Estimates, from a fitted model

For each compound: ML-estimated band gap E_g [eV]; ML-estimated volume per atom [Å³]; ML-estimated formation enthalpy [eV/at.]; ML-estimated electronic permittivity
Sr0.94Ba0.06La4Ti4O15: 3.85 12.4 -3.60 5.1
Li2O11Sb3V: 3.16 11.1 -1.92 3.93
lithium aluminum disulfide: 4.84 19.7 -1.50 4.00
BiNb0.7V0.3O4: 2.71 13.5 -2.14 5.9
phosphorus pentasulfide (space group P2_1/c, no. 14): 3.18 25 -0.24 4.84
CuC0.9S0.952N0.952Br0.1: 3.76 17.2 0.15 4.20
BaRbSe3Y: 3.00 32 -2.10 4.81
Fe4O9Sb2: 1.88 11.3 -1.61 4.46
Br1.7Cl0.3Fe: 3.74 25 -0.89 3.85
La4NiO8Sr: 3.27 14.6 -3.27 4.48
Pb0.5Sn0.5Se (space group Fm-3m, no. 225): 0.09 28 -0.47 27.8
AsBaO2Ta: 0.77 17.7 -2.44 9.7
RbGd(TeO3)2 (space group Pnma): 3.69 17.7 -2.02 3.71
CuO3ScSr: 3.56 14.1 -2.85 4.36
CsSn0.15Ge0.85Br3: 2.35 36 -1.29 4.86
B3MgO9RbW: 3.89 12.3 -2.58 3.05
Mg3Se4Tl2: 2.18 26 -1.07 6.6
AlFe2O12P3: 3.07 12.0 -2.44 3.11
GeS4Y2 (space group P2_1/c, no. 14): 2.18 23 -1.75 6.9
CsK0.04W1.96O6: 2.86 15.4 -2.26 4.56
NiO5SrY2: 2.47 13.0 -3.10 4.14
In0.06Te0.02Mo0.94Se1.96: 1.38 20 -0.74 13.1
FFe: 3.46 11.9 -1.75 3.21
O6SbSmTi: 3.36 12.8 -2.87 4.14
BaHf0.5Zr0.5O3: 4.79 14.7 -3.71 4.33
IrSnS4: 1.40 19.7 -0.52 9.5
KDyGeS4: 3.10 25 -1.46 4.84
ScNb0.9Ta0.1O4: 4.72 11.6 -3.39 4.81
Al0.07Ga0.93N: 3.47 11.5 -0.78 5.0
Ba0.96Sr0.04TiS3: 0.33 23 -1.90 10.0
Cs4Hf2Se7Zn: 2.32 34 -1.50 4.48
TbScInFeO6: 2.12 11.9 -2.83 4.57